WC [Fm-3m]; ML-DFT (r2SCAN); ρ(300 K): 20 micro-ohm cm
Rh<sub>4</sub>SnGe<sub>3</sub> [Pm, No. 6]; ML-DFT (r2SCAN); ρ(300 K): 31 micro-ohm cm
IrP3 [P63/mmc]; ML-DFT (r2SCAN); ρ(300 K): 49 micro-ohm cm
UOs<sub>3</sub>B<sub>2</sub> [P6/mmm, No. 191]; ML-DFT (r2SCAN); ρ(300 K): 51 micro-ohm cm